Estimates, from a fitted model

Columns: ML-estimated highest optical phonon frequency [cm-1]; ML-estimated Debye temperature [K]
RhCuC$_2$: 1124 414
NdZr$_3$Sb$_2$: 219 250
K$_{0.2}$Rb$_{0.8}$C: 1901 173
LiH$_2$O: 3097 553
Ga$_2$NiSe$_4$: 309 215
CsNiH3 [Pm-3m]: 1362 205
BaCo$_2$Sb$_2$: 241 247
Ba6ZrMn3W3O20: 831 385
Ca0.05Ba0.95F2: 294 285
RbMgH$_3$N$_2$: 2876 347
CrFeAs0.4P0.6: 433 507
Na2IrBr6: 239 125
Na$_3$P$_{0.68}$As$_{0.32}$S$_4$ [P$\bar{4}$2$_1$c]: 544 259
Li$_3$Ti$_2$As$_3$O$_{12}$: 927 502
NaFe$_{11}$S$_{16}$ [Fd$\bar{3}$m]: 408 329
GdCoO3: 669 463